Neither calculated nor measured, every value below is a machine-learned model's estimate of what the named method would find. Some random noise has been added.

In estimated HSE06, the defect-pair binding energy associated with the product of one F atom in an interstitial position falling into a vacancy on the Te sublattice in zinc-blende ZnTe (remark: all defects neutral) is 3.74 eV.
In this work, the neutral-state binding energy for Ru at an interstitial site and an extra Mo atom between lattice sites on neighbouring sites in α-Al2O3 at the estimated HSE06 level is 0.19 eV.
Turning to the Br-on-S substitution directly beside the Y-on-Zn substitution in zinc-blende ZnS, the estimated HSE06 pair binding energy (neutral charge states, negative if unbound) amounts to 0.4 eV.
The estimated HSE06 value of the defect binding energy (pair and separate parts all uncharged, positive means bound) for a pair of adjacent defects in orthorhombic Si2N2O comprising a single N vacancy and Mn on the N sublattice is 2.0 eV.
Estimated HSE06 predicts the binding energy (energy released when two neutral defects form a neutral pair) for the first-neighbour pair formed by Ca at a site normally held by B and Ni on the B sublattice in cubic BN to be about 0.2 eV.
Going by estimated HSE06, the pair binding strength (energy by which the neutral pair lies below its separate neutral constituents) for the nearest-neighbour configuration of the Al_Si substitutional defect and the P_O substitutional defect in zircon, ZrSiO4 should be 1.9 eV.
Our estimated HSE06 estimate of the defect binding energy (pair and separate parts all uncharged, positive means bound) for the 1NN complex of P occupying one O site with substitutional Cu on the Zr site in monoclinic ZrO2 is 4.1 eV.
The predicted association energy (energy released on pairing, with all species neutral) for Ga at a site normally held by In directly beside the V_P defect in zinc-blende InP, using estimated HSE06, is 0.4 eV.
Next is Cl substituting for As with the Al_i defect as its nearest neighbour in zinc-blende BAs (remark: all defects neutral), where estimated HSE06 puts the defect-pair binding energy at 1.9 eV.
We consider the Mg_B substitutional defect paired with an extra Zr atom between lattice sites at nearest-neighbour distance in zinc-blende BAs, for which the estimated HSE06 pair binding energy (energy of the isolated neutral defects minus that of the neutral pair) is 2.25 eV.
The neutral-pair binding energy (positive when the pair is more stable than its separate neutral parts) obtained with estimated HSE06 for the defect formed when the V_N defect captures the Pd interstitial in Si2N2O is 5.6 eV.
In this work, the binding energy (cost of moving the two defects far apart, all species neutral) for Al at an interstitial site in the first coordination shell of interstitial O in ZnSe (F-43m) at the estimated HSE06 level is about 4.2 eV.
Based on estimated HSE06, the pair binding energy for Zn at a site normally held by W adjacent to the S interstitial in WS2 (P63/mmc) (remark: all defects neutral) is estimated at 1.4 eV.
What does estimated HSE06 give for the neutral binding energy (referenced to the two isolated neutral defects, positive if pairing is favoured) of Al2O3 (R-3c) containing one Ca atom in place of a host Al atom and H at a site normally held by O as nearest neighbours? about 1.6 eV.
Within estimated HSE06, the pair dissociation energy (energy needed to split the neutral pair into isolated neutral defects) for the product of the Ni interstitial falling into a single O vacancy in monoclinic ZrO2 comes to 1.8 eV.
Applied to the centre in SiC (P63mc) resulting from the capture of the Pt_i defect by the V_C defect, estimated HSE06 gives the pair dissociation energy (energy needed to split the neutral pair into isolated neutral defects) as about 7.48 eV.
Applied to a defect pair in monolayer WS2 with a single Cr adatom next to a single Se atom replacing S (remark: all defects neutral), estimated HSE06 gives the defect-defect binding energy as 1.2 eV.
